Predictions of a model fitted to DFT (not first-principles results):

1. double-layer WCrCl5: ML-r2SCAN+rVV10 (remark: this method failed a lab check) W_sep 0.218 J m⁻²
2. double-layer HfI4: ML-r2SCAN+rVV10 (remark: this method failed a lab check) W_sep 0.206 J m⁻²